Estimated by a model fitted to DFT

Task: estimate the estimated HSE06 hybrid DFT result for the germanium-rhenium pair (Ge_In–Re_In) in bixbyite indium oxide (remark: shallow levels aren't counted).
Answer: (2+/+) double donor level above the valence band 2.6 eV

Q: What does estimated HSE06 hybrid DFT give for Zr on Ga's site next to interstitial vanadium (V, which isn't a vacancy) in beta-Ga2O3 [C2/m]?
A: The pairing energy for neutral defects (positive if bound) is 0.16 eV.